Machine-learning estimates, not calculations

Q: What does ML-predicted HSE give for a defect pair of a Cu interstitial and an O vacancy in beta-gallium oxide (C2/m) (remark: shallow levels aren't counted)?
A: The (+3/+1) charge transition level above the VBM is 2.17 eV.

Task: estimate the ML-HSE result for a defect pair of a Sc-on-Si substitution and an Al-on-Si substitution in β-silicon nitride (remark: shallow levels aren't counted).
Answer: (-1/-2) charge transition level below the CBM 4.22 eV

Task: estimate the ML-estimated r²SCAN result for migration of the Cr$_{Si}$–V$_{Si}$ pair in silicon carbide (SiC) (F$\bar{4}$3m) (3C, q=-2).
Answer: migration barrier 4.12 eV

Task: estimate the ML-estimated r²SCAN result for migration of the Hf$_{Cd}$–V$_{Cd}$ pair in cadmium telluride (CdTe) (q=-2).
Answer: migration barrier 1.39 eV

Q: What does ML-estimated HSE give for Hf on Ga's site next to interstitial C in wurtzite GaN (P63mc) (remark: shallow levels aren't counted)?
A: The (0/-1) charge transition level below the CBM is 0.01 eV.

Task: estimate the ML-estimated HSE result for a defect pair of a F interstitial and a substitutional Pd impurity in silicon (Si).
Answer: pair binding energy (isolated defects minus complex) for neutral defects 1.34 eV

Task: estimate the surrogate HSE result for migration of the Te$_{O}$–V$_{O}$ pair in germanium dioxide (GeO$_{2}$) (P4$_{2}$/mnm) (rutile, q=+2).
Answer: migration barrier 3.34 eV

Task: estimate the estimated r²SCAN result for Ar interstitial migration in yttrium oxide (Y$_{2}$O$_{3}$) (Ia$\bar{3}$) (bixbyite, q=0).
Answer: migration barrier 1.26 eV

Task: estimate the estimated HSE result for a defect pair of a S-on-O substitution and a Be-on-Zn substitution in zinc oxide (ZnO) (remark: shallow levels aren't counted).
Answer: (+4/+2) charge transition level above the VBM 0.16 eV

Task: estimate the ML-estimated HSE result for a defect pair of a H interstitial and a Si vacancy in disilicon dinitride oxide (Si$_{2}$N$_{2}$O) (Cmc2$_{1}$).
Answer: pair binding energy (isolated defects minus complex) for E$_{F}$ = E$_{v}$ + E$_{g}$/2 4.37 eV

Task: estimate the estimated HSE result for Na on Al's site next to interstitial Cl in alpha-Al2O3 (R-3c).
Answer: pair binding energy (isolated defects minus complex) for neutral defects 3.81 eV

Q: What does surrogate HSE give for Na on Hf's site next to interstitial H in monoclinic HfO2 (P21/c) (remark: shallow levels aren't counted)?
A: The (0/-2) charge transition level above the VBM is 1.4 eV.

Task: estimate the ML-HSE result for a defect pair of a Ga antisite on the As site and a Cl-on-As substitution in gallium arsenide (GaAs).
Answer: pair binding energy (isolated defects minus complex) for neutral defects 2.09 eV

Q: What does estimated HSE give for a defect pair of a Hf vacancy and a W-on-Hf substitution in HZO (HfZrO$_{4}$) (Pc) (long-range-ordered alloy) (remark: shallow levels aren't counted)?
A: The (-2/-3) charge transition level above the VBM is 3.89 eV.

Q: What does estimated HSE give for C on B's site next to Se on N's site in BN (F-43m)?
A: The pair binding energy (isolated defects minus complex) for C$_{B}^{-1}$ + Se$_{N}^{+1}$ → (C$_{B}$-Se$_{N}$)$^{0}$ is 2.56 eV.

Q: What does surrogate HSE give for a defect pair of a Li-on-Al substitution and a Br-on-As substitution in aluminum arsenide (AlAs)?
A: The pair binding energy (isolated defects minus complex) for n-type limit, E$_{F}$ = E$_{c}$ is 0.92 eV.

Q: What does ML-predicted HSE give for migration of the W$_{Ga}$–V$_{Ga}$ pair in gallium phosphide (GaP) (q=0)?
A: The migration barrier is 2.44 eV.

Q: What does ML-predicted HSE give for a defect pair of a Sb-on-Al substitution and a Ga-on-La substitution in rhombohedral lanthanum aluminate (remark: shallow levels aren't counted)?
A: The (+2/0) charge transition level above the VBM is 3.72 eV.

Task: estimate the ML-predicted HSE result for a defect pair of a N interstitial and a F interstitial in quartz (silica) (P3$_{2}$21).
Answer: pair binding energy (isolated defects minus complex) for neutral defects 3.17 eV

Q: What does surrogate HSE give for a defect pair of a Mg-on-In substitution and a Ba-on-Zn substitution in IGZO (InGaZnO$_{4}$) (P2/m) (long-range-ordered alloy)?
A: The pair binding energy (isolated defects minus complex) for Ba$_{Zn}^{+2}$ + Mg$_{In}^{0}$ → (Ba$_{Zn}$-Mg$_{In}$)$^{+2}$ is 0.53 eV.

Q: What does estimated HSE give for Ga migration by the interstitial mechanism in WSe2 (P63/mmc) (bulk 2H, charge 0)?
A: The migration barrier is 1.32 eV.

Task: estimate the ML-estimated r²SCAN result for migration of the S$_{O}$–V$_{O}$ pair in tin monoxide (SnO) (P4/nmm) (tetragonal, q=+2).
Answer: migration barrier 1.53 eV

Q: What does surrogate r²SCAN give for P interstitial migration in germanium (Ge) (q=+1)?
A: The migration barrier is 0.51 eV.

Q: What does ML-estimated HSE give for a defect pair of a Nb-on-Ca substitution and a N-on-F substitution in fluorite calcium fluoride (remark: shallow levels aren't counted)?
A: The (+2/+1) charge transition level above the VBM is 3.08 eV.